# Estimates from a network trained on simulations (not first-principles results)

| compound | symmetry | system | theory | remark | result |
|---|---|---|---|---|---|
| Li2S (dilithium sulfide) | Cmcm | (010) surface plane | an ML model of the study of adsorption in HSE06 (starting from r²SCAN's structures) | - | adsorption energy of CO by HSE06 -0.1 eV |
| C10H15SO | P2_1 | - | ML-r²SCAN+rVV10 | - | electron effective mass 6 electron masses |
| amorphous S45Ca37Al18 oxide | - | - | ML-r²SCAN with HSE06's shift | a learned potential made the glass; this method failed a lab check | estimated Tauc gap 6.8 eV |
| Hf4MoNSn2 | P-3m1 | - | ML-r2SCAN meta-GGA | - | estimated band gap 0.0 eV |